Machine-learning estimates for real and hypothetical materials

Calculations on Pt3Sn on H-terminated diamond(111) with ML-r2SCAN with HSE06 band edges (remark: this method failed a lab check) yield an electron barrier of 4.72 eV.

With ML-r2SCAN+U, we obtain for TiCa6H4O11 (P4/mmm) (remark: without LO-TO splitting) a highest zone-center phonon of 3702 cm⁻¹.